Machine-learning estimates, not calculations

formula; functional; remark; result
interface between TiN(001) and InTaO4(010); surrogate r²SCAN+rVV10; this method failed a lab check: a work of adhesion's change between two substrates; separation work 1.39 J/m2
cubic YZn(100) deposited on tetragonal WSi2(001); surrogate r²SCAN+rVV10; -; ideal work of separation (W_sep) 3.76 J/m2
tetragonal Cu2CdSiTe4(001) deposited on cubic BaSnO3(100); surrogate r²SCAN+rVV10; -; ideal work of separation (W_sep) 0.87 J/m2
Fm-3m Pt(100) on P-3m1 SiTe2(01-11); surrogate r²SCAN+rVV10; -; ideal work of separation (W_sep) 2.92 J/m2
CrB-type NiB(010) deposited on orthorhombic LaRh(111); surrogate r²SCAN+rVV10; -; ideal work of separation (W_sep) 2.91 J/m2
D03-ordered Fe3Al(100) deposited on hexagonal TaB2(10-12); surrogate r²SCAN+rVV10; -; ideal work of separation (W_sep) 5.04 J/m2
rhombohedral LiPb(01-12) deposited on cubic CoSi2(110); surrogate r²SCAN+rVV10; -; ideal work of separation (W_sep) 1.62 J/m2
Cmcm Pd3Te2(110) on Cmc21 MoP2(010); surrogate r²SCAN+rVV10; -; ideal work of separation (W_sep) 1.69 J/m2
Na(110) on K-ended KMgF3(001) (cubic perovskite structure); surrogate r²SCAN+rVV10; this method failed a lab check: a work of adhesion's change between two substrates; separation work 0.2 J/m2
hexagonal WC(10-11) deposited on B1 ErAs(100); surrogate r²SCAN+rVV10; -; ideal work of separation (W_sep) 2.31 J/m2
hexagonal NbN(10-11) deposited on hexagonal Ru(10-11); surrogate r²SCAN+rVV10; -; ideal work of separation (W_sep) 4.6 J/m2
Pm-3m ScPt3(100) on P63/mmc PtSb(10-10); surrogate r²SCAN+rVV10; -; ideal work of separation (W_sep) 2.49 J/m2
CrSi2-type TaGe2(0001) deposited on tetragonal BaSe3(100); surrogate r²SCAN+rVV10; this method failed a lab check: work of separation; ideal work of separation (W_sep) 1.66 J/m2
P63/mmc ZrNi3(10-10) on Pm-3m LaMg(110); surrogate r²SCAN+rVV10; -; ideal work of separation (W_sep) 3.29 J/m2
cubic MgAg(110) deposited on rutile-type IrO2(101); surrogate r²SCAN+rVV10; -; ideal work of separation (W_sep) 2.71 J/m2
Pnma Ca2SiO4(110) on P-3m1 HfSe2(0001); surrogate r²SCAN+rVV10; -; ideal work of separation (W_sep) 0.32 J/m2
cubic Si(100) deposited on trigonal AgScSe2(10-14); surrogate r²SCAN+rVV10; -; ideal work of separation (W_sep) 1.76 J/m2
β-Co(100) deposited on Mn5Si3-type Ti5Si3(10-10); surrogate r²SCAN+rVV10; -; ideal work of separation (W_sep) 5.24 J/m2
cubic CoSi(100) deposited on cubic MnO(100); surrogate r²SCAN+rVV10; this method failed a lab check: work of separation; ideal work of separation (W_sep) 1.88 J/m2
cubic YPd3(100) deposited on cubic ScAl3(100); surrogate r²SCAN+rVV10; -; ideal work of separation (W_sep) 5.15 J/m2
orthorhombic Pd3Te2(110) deposited on cubic Pd3Sn(100); surrogate r²SCAN+rVV10; -; ideal work of separation (W_sep) 2.56 J/m2
P63/mmc Ta2AlC(0001) on Fm-3m YSe(100); surrogate r²SCAN+rVV10; -; ideal work of separation (W_sep) 2.17 J/m2
CaCu5-type ThIr5(11-21) deposited on hexagonal Nb5N6(10-12); surrogate r²SCAN+rVV10; -; ideal work of separation (W_sep) 3.08 J/m2
Pm-3m NdHg(111) on P63/mmc NiSb(0001); surrogate r²SCAN+rVV10; -; ideal work of separation (W_sep) 2.82 J/m2